Values estimated by a neural network for materials that may not exist.

When amorphous Si62C23Al15 oxide is calculated with ML-r2SCAN with HSE06's shift (remark: a learned potential made the glass; this method failed a lab check), the estimated optical gap E$_{opt}$ from Tauc extrapolation is 7.0 eV.